Estimates, from a fitted model

For each compound: ML-estimated band-gap energy [eV]; ML-estimated volume modulus [GPa]; ML-estimated linear thermal expansion coefficient [10⁻⁶/K]; ML-estimated volume per atom [Å³]
Ho3Na7O8: 4.79 80 18.2 14.17
H2Si2Se3.5S1.5: 3.34 11.5 18.7 23.4
As0.85P0.15SI2F6 (C2/c): 2.81 9.8 29.2 21.6
Sb0.7Bi0.3OI: 1.90 30.3 21.5 24.8
Mn1.92Br0.0045N0.0855O0.99: 1.62 114 14.5 11.80
KScSnS4: 2.09 31.7 16.8 25.5
Cu2Zn0.1Cd0.9SnS4: 1.39 66 8.8 21.1
K2P2S6Sn: 2.62 18.2 25.3 25.9
GaHg2LiSe4: 1.39 43.0 7.7 25.4
Ag2Br5Sb: 2.48 17.7 29.2 29.7
La2S7Si3Te2: 2.69 33.1 11.5 25.5
Cu2GaLiO4: 1.89 107 11.1 10.19
Ag2HgSnTe4: 0.33 39.8 7.0 32.4
VBi0.8Te2Ir0.2O8: 1.99 52 11.2 14.15
GeS0.6Se0.4: 1.39 38.8 13.7 21.4
Li3Sr0.03Ca0.97MnN3: 1.20 79 15.6 11.00
Nb2O11P2Sr: 3.46 65 7.9 13.42
Br7Fe2Rb: 2.11 13.2 26.5 31.2
Bi2Cl9Rb3: 3.02 15.3 33.2 32.0
Rb2Pd(ICl2)2: 1.57 15.4 42.4 31.4
O0.9S0.1: 4.07 6.7 39.0 15.50
PrSSe4: 1.57 35.0 15.4 26.3
AlP0.76N0.24O4: 6.88 41.1 11.5 13.70
VSe0.58As0.42: 0.43 99 12.7 16.34